# Estimates from a network trained on simulations for known or invented materials

Zr6AlCr4Si7 (space group P63/mcm) by ML-r2SCAN → shear modulus of elasticity 108 GPa
NiSn2(10-1) (space group Cm, no. 8) by ML-r²SCAN+rVV10 → surface formation energy 0.87 J m-2
largely disordered Be3Pt electrode on a-HfO2, with 4.5 O/nm² at the interface by ML-r2SCAN (remark: a learned potential made the glass) → work per unit area to separate the interface without relaxation 3.99 J m-2
Cs5FeCl8 (space group F-43m, no. 216) by ML-r²SCAN+U+rVV10 → hole effective mass mp* 12.5 m0
AlSb0.375P0.625/In0.5Al0.1875Ga0.3125P heterostructure on a (001) Al0.4375Ga0.5625As substrate by ML-HSE06 with spin–orbit coupling (remark: this method failed a lab check) → conduction-band edge of the second layer above that of the first layer 0.27 eV
film of R-3m Y2C (0001) on Pmc21 AlGaN2 (100) [wurtzite (11-20)] by ML-r²SCAN+rVV10 with HSE06 band edges (remark: this method failed a lab check) → electron barrier height 1.87 eV
non-crystalline Ga2O3/La2O3-doped ZrO2 (14.8 mol% Ga2O3 and 3.6 mol% La2O3) by ML-r²SCAN+rVV10 (remark: a learned potential made the glass) → density (d) 5.48 g/cm^3
a-Al60Fe21Nb19 by ML-r2SCAN (remark: a learned potential made the glass) → energy of formation ΔEf -0.06 eV atom⁻¹
interface between TiCu and AlGaAs2 (001) by ML-r2SCAN → energy per unit interface area -0.03 J m-2
WTeSe (space group Pnma, no. 62) by ML-r²SCAN+D4 → shear modulus of elasticity 28.3 GPa
amorphous Ni61Si31La8 oxynitride with 18% N by ML-r2SCAN (remark: a learned potential made the glass) → estimated band gap (tail states included) 2.62 eV
Ge2MnSi(110) (space group P42/nbc, no. 133) by ML-r2SCAN → surface formation energy 0.89 J m-2
GaP/GaSb on InP(001) by ML-HSE06 with spin–orbit coupling (remark: this method failed a lab check) → valence-band edge of the first layer above that of the second layer -0.86 eV
Sc20V7N26 (space group Fm-3m, no. 225) by ML-r2SCAN → shear modulus of elasticity 164 GPa
K3TaO4 (space group I-43m), K and Ta on each other's sites, charge: 0 by ML-r2SCAN → ΔE for site exchange of a nearby atom pair 4.04 eV
interface between Pd3Pb and BeTe (001) by ML-r²SCAN with HSE06 band edges (remark: this method failed a lab check) → electron barrier height 1.92 eV